These calculated values have been blurred a little, so none is exact.

Within the approximate HSE06+SOC approximation, the valence-band edge of the first layer above that of the second layer for the junction between Zn0.5Hg0.5S and Ga0.75Al0.25As, (110) orientation, at the in-plane lattice constant of Ge takes the value -1.11 eV.
Using approximate HSE06 (VASP, unrelaxed), we find that the electron barrier height shift for substitutional S on Si site 1 of plane 1, with 4 Si nearest neighbors, in sample 1 of an amorphous Pt0.50Si0.50 contact to Si is about -0.50 eV.
The approximate r2SCAN+rVV10 functional places the work of separation (WoS) for an orthorhombic GeSe(100)/orthorhombic LiC(112) stack at about 0.4 J/m².
This section concerns a Nb–Ca defect pair (Nb_Hf–Ca_Hf) in monoclinic HfO2 (P2_1/c) (remark: the host may rearrange around Ca_Hf–Nb_Hf(+1)), whose metastable donor level (+1/0) below Ec in approximate HSE06 is about 4.6 eV.
Going by approximate PBE0, the binding energy Eb ((Li_Zn-S_O)• from Li_Zn′ + S_O••, > 0 is attractive) for a S–Li defect pair (S_O–Li_Zn) in wurtzite ZnO (remark: Li_Zn probably holds its hole too weakly here; the host may rearrange around S_O(+2)) should be about 1.9 eV.
Here the conduction-band edge of the top layer above that of the bottom layer for SrFI on BiBrTe is given by approximate r2SCAN+rVV10 with HSE06 band edges as 3.2 eV.
For Pd(111) on top of MgSiN2(100) (remark: this method failed its lab check), approximate r2SCAN+rVV10 gives the interfacial cleavage energy as 2.2 J/m².
Q: What is the approximate r2SCAN (VASP, relaxed) bulk-to-site segregation energy for substitutional B on Si site 2 of plane 2, with 4 Si nearest neighbors, in sample 10 of an amorphous Ti0.50Si0.50 contact to Si? A: about -0.4 eV.
The transition level (+5/+1) below Ec for a Si–Ga defect pair (Si_C–Ga_Si) in 4H-SiC (remark: Ga_Si–Si_C(+5) can rearrange into a lower defect; Ga_Si–Si_C(+5) may not be converged; Ga_Si–Si_C(+1) can rearrange into a lower defect; Ga_Si–Si_C can rearrange into a lower defect), according to approximate HSE06, is about 2.52 eV.
What does approximate r2SCAN give for the migration energy barrier Em parallel to the (0 0 1) plane of migration of the Ta interstitial in bulk 2H-MoS2 (P6_3/mmc, neutral, unpaired electrons: 5) (remark: In r2SCAN a form with the displaced host atom further from the guest, or the host further rearranged, lies up to 0.6 eV below the lowest compact form; If the spin changes on the way, to 1 unpaired electrons, the barrier in r2SCAN could be as low as 1.76 eV; If the spin changes on the way, to 3 unpaired electrons, the barrier in r2SCAN could be as low as 1.78 eV)? 2.5 eV.
We consider migration of the C interstitial in fluorite-type CaF2 (Fm-3m, -2 charge state, unpaired electrons: 2) (remark: In r2SCAN a form with the displaced host atom further from the guest, or the host further rearranged, lies up to 0.3 eV below the lowest compact form), for which the approximate r2SCAN 3D migration energy Em (upper bound) is 0.68 eV.
The approximate HSE06 result for the binding energy Eb (neutral defects, > 0 is attractive) of a Li–Ca defect pair (Li_Ga–Ca_Ga) in alpha-GaN (remark: the host may rearrange around Ca_Ga–Li_Ga(0)) is 1.68 eV.
Entry for a bilayer with In2Se3-oct on top of SbI3 (remark: this method failed a lab check: barrier for holes): approximate r2SCAN+rVV10 with HSE06 band edges valence-band edge of the bottom layer above that of the top layer = about 0.5 eV.
The binding energy Eb (neutral defects, > 0 is attractive) that approximate HSE06 assigns to a vacancy of Mg next to a vacancy of O in MgO (Fm-3m) is 7.23 eV.
Our approximate HSE06 estimate of the metastable acceptor level (0/-1) above Ev for Nb on Zr's site next to Sr on Zr's site in monoclinic ZrO2 (P21/c) is about 1.29 eV.
System: Au on Si's site next to interstitial vanadium (V, which isn't a vacancy) in diamond cubic Si (Fd-3m); functional: approximate HSE06; binding energy Eb (EF at midgap, > 0 is attractive): about 1.46 eV.
Note on a C–Be defect pair (C_O–Be_Ga) in β-Ga2O3: metastable triple donor level (+3/+2) above Ev with approximate HSE06 is 2.87 eV.
